# Output of a DFT surrogate for materials that may not exist (not first-principles results)

Calculations on CoGa(110) on YCo5(11-21) with ML-r²SCAN+rVV10 (remark: this method failed a lab check) yield a work of separation of 3.76 J/m^2.
With ML-r²SCAN+rVV10, we obtain for MgAg(100) on NiSb2(101) (remark: this method failed a lab check) a work of separation of 1.67 J/m^2.
Calculations on NbGa3(101) on cubic La(111) with ML-r²SCAN+rVV10 (remark: this method failed a lab check) yield a work of separation of 2.88 J/m^2.
With ML-r²SCAN+rVV10, we obtain for Cr5B3(101) on MgAl2O4(110) (remark: this method failed a lab check) a work of separation of 2.01 J/m^2.
Calculations on LiF(100) on HfSi2(021) with ML-r²SCAN+rVV10 (remark: this method failed a lab check) yield a work of separation of 0.32 J/m^2.
Calculations on Au(111) on YP(100) with ML-r²SCAN+rVV10 (remark: this method failed a lab check) yield a work of separation of 1.60 J/m^2.
With ML-r²SCAN+rVV10, we obtain for cubic CdS(110) on TiPtSn(100) (remark: this method failed a lab check) a work of separation of 1.49 J/m^2.
With ML-r²SCAN+rVV10, we obtain for Au(111) on Bi2O3(010) (remark: this method failed a lab check) a work of separation of 0.60 J/m^2.
With ML-r²SCAN+rVV10, we obtain for ZnTe(110) on rock-salt WN(100) (remark: this method failed a lab check) a work of separation of 0.98 J/m^2.
With ML-r²SCAN+rVV10, we obtain for RuSi(100) on hexagonal MoS2(0001) (remark: this method failed a lab check) a work of separation of 1.01 J/m^2.
Calculations on TiSi2(010) [Cmcm] on ZrS3(001) with ML-r²SCAN+rVV10 (remark: this method failed a lab check) yield a work of separation of 1.74 J/m^2.
Calculations on Mo(110) on CdZnTe2(100) [zincblende (110)] with ML-r²SCAN+rVV10 (remark: this method failed a lab check) yield a work of separation of 1.94 J/m^2.
With ML-r²SCAN+rVV10, we obtain for NiB(111) on XeF4(10-2) (remark: this method failed a lab check) a work of separation of 3.18 J/m^2.
With ML-r²SCAN+rVV10, we obtain for HfSe2(0001) on BaSnO3(110), lattice match 3 (remark: this method failed a lab check) a work of separation of 0.33 J/m^2.
With ML-r²SCAN+rVV10, we obtain for PbClF(001) on hexagonal BN(0001) (remark: this method failed a lab check) a work of separation of 0.26 J/m^2.
Calculations on Dy(0001) on SrZn2As2(0001) with ML-r²SCAN+rVV10 (remark: this method failed a lab check) yield a work of separation of 2.30 J/m^2.
Calculations on YH2(110) on cubic LaAlO3(110) with ML-r²SCAN+rVV10 (remark: this method failed a lab check) yield a work of separation of 1.47 J/m^2.
With ML-r²SCAN+rVV10, we obtain for Pt(111) on HfSi2(010) (remark: this method failed a lab check) a work of separation of 5.13 J/m^2.
Calculations on SnSe2(0001) on FeF2(101) with ML-r²SCAN+rVV10 (remark: this method failed a lab check) yield a work of separation of 0.50 J/m^2.
With ML-r²SCAN+rVV10, we obtain for P6/mmm TaB2(10-11) on I4/mmm Dy2O2Te(102) (remark: this method failed a lab check) a work of separation of 1.13 J/m^2.
Calculations on P63/mmc C(0001) on R-3m YOF(0001) with ML-r²SCAN+rVV10 (remark: this method failed a lab check) yield a work of separation of 0.30 J/m^2.
Calculations on Cs2ZrCl6(111) on La2Si2O7(011), lattice match 2 with ML-r²SCAN+rVV10 (remark: this method failed a lab check) yield a work of separation of 0.40 J/m^2.
With ML-r²SCAN+rVV10, we obtain for BaZrO3(100) on Mg(10-11) (remark: this method failed a lab check) a work of separation of 1.18 J/m^2.
Calculations on Pnnm NiSb2(010) on P21/m HfS3(001) with ML-r²SCAN+rVV10 (remark: this method failed a lab check) yield a work of separation of 0.26 J/m^2.